formula & symmetry & system & method & remark & result \\
\hline
KFe2S3 & Cmcm & at 300 K & ML-r2SCAN+rVV10 & - & κ$_{L}$ (isotopically pure) 1.1 W m⁻¹ K⁻¹ \\
crystalline PtWC$_{2}$/a-HfO$_{2}$ & - & - & ML-r2SCAN meta-GGA & a learned potential made the glass & unrelaxed work of separation 1.7 J m⁻² \\
Ba$_{2}$MgAsP & I4/mcm, no. 140 & - & ML-r2SCAN meta-GGA & without LO-TO splitting & highest-frequency Γ mode without LO–TO splitting 312 cm^-1 \\
β-Ga$_{0.5}$Al$_{1.5}$O$_{3}$/β-In$_{0.5}$Al$_{0.5}$GaO$_{3}$ heterojunction, pseudomorphic on β-Al$_{0.75}$In$_{0.25}$GaO$_{3}$(001) & - & - & an ML model of a dielectric-dependent hybrid+SOC & this method failed a lab check & ΔE$_{v}$ (β-Al$_{1.5}$Ga$_{0.5}$O$_{3}$ relative to β-Al$_{0.5}$In$_{0.5}$GaO$_{3}$) -0.5 eV \\
La3YBeS7 & P63 & at 300 K & ML-r2SCAN meta-GGA & - & κ$_{L}$ (isotopically pure) 1.9 W m⁻¹ K⁻¹ \\
gallium phosphate (GaPO$_{4}$) & Cmcm, no. 63 & phosphorus-site vacancy (VP) & ML-r2SCAN with HSE06 band edges & further charges may be stable & E(+/0) - E$_{VBM}$ 2.2 eV \\
Ru (0001) contact to ML WSSe (S side down) & - & - & ML-r2SCAN+rVV10 & - & unrelaxed work of separation W$_{sep}$ 1.5 J m⁻² \\
RuTa$_{2}$O$_{7}$F & P-1, no. 2 & - & ML-r2SCAN meta-GGA & - & enthalpy of formation -2.5 eV atom⁻¹ \\
orthorhombic YSi (010) on top of rhombohedral As (0001) & - & - & ML-r2SCAN+rVV10 & this method failed a lab check & work of separation per unit area 1.4 J m⁻² \\
amorphous Mo$_{58}$B$_{22}$Ta$_{20}$ & - & - & ML-r2SCAN meta-GGA & a learned potential made the glass & dens. 11.0 g/cm^3 \\
orthorhombic RuAs$_{2}$ (010) on top of cubic LiZnN (100) & - & - & ML-r2SCAN+rVV10 & this method failed a lab check & work of separation per unit area 1.5 J m⁻² \\
Sr2YSbO6 & P21/c & (010) surface & ML-r2SCAN meta-GGA & - & specific surface energy 1.4 J m⁻² \\
amorphous In82Sb8Si7Hf3 oxide & - & - & ML-r2SCAN+rVV10 & a learned potential made the glass & dens. 6.6 g/cm^3 \\
TlPb2AlSe4 & Cmmm & - & ML-r2SCAN meta-GGA & - & estimated band gap 0.3 eV \\
(010) Fe$_{23}$O$_{25}$ surface & P-1, no. 2 & - & ML-RPBE & - & RPBE-calculated carbon adsorption energy ΔE_C* 3.3 eV \\
MnTi2O5 & P-1 & (103) surface & ML-r2SCAN+U+rVV10 & - & ionisation energy 5.8 eV \\